Estimates, from a fitted model

Table. ML-estimated enthalpy of formation [eV/atom].
ThCo3 [P63/mmc] | -0.21